Li2Y2TeS3 (space group Fmmm) was studied in ML-r2SCAN+rVV10, where its electron band mass equals 0.44 m_e.
Within ML-HSE06 with spin-orbit coupling where it matters, over all directions, S3 Sb2 (space group Fd-3m) is found to have an electron band mass of 0.48 m_e.
Br3 Cd3 Sb1 (space group Pm-3m) was studied in ML-r2SCAN+rVV10, where its electron band mass equals 0.153 m_e.
Within ML-DFT-r2SCAN, N3 O3 Sc5 (space group Pmm2) is found to have an electron band mass of 0.58 m_e.
Within ML-r2SCAN+rVV10, La2 S6 Ti1 V1 (space group P21/c) is found to have an electron band mass of 1.77 m_e.
Bi3 Gd1 N4 O12 Rb8 Th4 (space group Pm) was studied in ML-r2SCAN+rVV10, where its electron band mass equals 0.70 m_e.
Within ML-DFT-r2SCAN, CaSnB2S6 (space group R-3) is found to have an electron band mass of 0.72 m_e.
Cl3 K1 Ti1 (space group P1) was studied in ML-r2SCAN+U+rVV10, where its electron band mass equals 15.9 m_e.
Ag2 As1 Bi1 Fr4 (space group Pbca) was studied in ML-r2SCAN+rVV10, where its electron band mass equals 0.265 m_e.
Within ML-r2SCAN+rVV10, RbKHfSe3 (space group P2) is found to have an electron band mass of 1.00 m_e.
HgMg3Cl8 (space group R-3m) was studied in ML-r2SCAN+rVV10, where its electron band mass equals 0.62 m_e.
Ca1 Ir1 P2 Rh1 (space group P3221) was studied in ML-DFT-r2SCAN, where its electron band mass equals 0.98 m_e.
Within ML-r2SCAN+rVV10, ZnBa2O3S (space group P1) is found to have an electron band mass of 0.84 m_e.
C14H12ClN3OS (space group P-1) was studied in ML-r2SCAN+rVV10, where its electron band mass equals 6.7 m_e.
Within ML-DFT-r2SCAN, Bi2 Sb4 Te9 (space group P4/ncc) is found to have an electron band mass of 0.207 m_e.
Within ML-r2SCAN+rVV10, C16H12O2Te (space group P-1) is found to have an electron band mass of 4.8 m_e.